compound	space group	system	method	remark	result
Ca2AlAsO6(10-1)	P2_1/c	from the bulk band edges	ML-HSE06	-	E_vac − E_VBM 7.74 eV
Pbcn W2C(111) on I4/mmm Na4OI2(001)	-	-	ML-r2SCAN+rVV10	this method failed a lab check	separation work 0.86 J m⁻²
NaTaO3/LaSc0.25In0.75O3 on NaTaO3(001)	-	-	an ML model of a dielectric-dependent hybrid + SOC	this method failed a lab check	VBM of NaTaO3 relative to LaSc0.25In0.75O3 -0.61 eV
SrZnS2	P3m1	-	ML-HSE06	-	optical dielectric constant 4.84
amorphous Ca64Y36 oxide	-	-	ML-r2SCAN with HSE06's shift	a learned potential made the glass; this method failed a lab check	estimated Tauc band gap 4.66 eV
Zn(ClO3)(OH)	Cc	-	ML-r2SCAN and r2SCAN+rVV10	-	static εr 5.83
Ga6O3(PO4)4	C2	-	ML-r²SCAN	-	optical dielectric constant 2.66
ReW/Al2O3	-	-	ML-r²SCAN	a learned potential made the glass	unrelaxed W_sep 2.52 J m⁻²
amorphous Ag79Te12S9	-	-	ML-r2SCAN+rVV10	a learned potential made the glass	modulus of elasticity 46.3 GPa
AcAuSn	F-43m	-	ML-r2SCAN+rVV10	-	K0 70 GPa
NaGa3O2F6	P-3m1	-	ML-r²SCAN	-	valence-band hole effective mass 10.2 m_e
CaRu2O4	Pbcm	Ca vacancy (V(Ca)) diffusion, ion charge: 2, path: the easiest	ML-r2SCAN on a learned potential's paths	-	migration barrier 0.90 eV
interface between Y3Si5 and CdZnTe2(110)	-	-	ML-r2SCAN with HSE06 band edges	this method failed a lab check	barrier height ΦBn 0.43 eV
Ni(100)–1L-SnS interface	-	-	ML-r2SCAN+rVV10	-	unrelaxed work of adhesion 2.76 J m⁻²
K3RbI12BrCl3	Pmm2	-	ML-r2SCAN+rVV10	-	valence-band hole effective mass 1.33 m_e
C2/c PrNbO4(010) on P63mc BeO(0001)A	-	-	ML-r2SCAN+rVV10	this method failed a lab check	separation work 1.84 J m⁻²